Mg8Pt2Ge [Immm] | ML-r2SCAN | estimated band-gap energy 0.00 eV
Al3AsTe3(010) surface [Cm] | ML-r2SCAN+rVV10 | surface energy γ 0.57 J m⁻²
SrMgZn4Mo2N8 [C2/c] | ML-r2SCAN | hole effective mass m_p* 1.63 m_0
Mn2MoAl [Fm-3m] | ML-PBEsol | K_0 239 GPa